Task: estimate the ML-r2SCAN+U result for the (100) surface of AlVPO6 (P42nm).
Answer: predicted energy gap at the surface 0.88 eV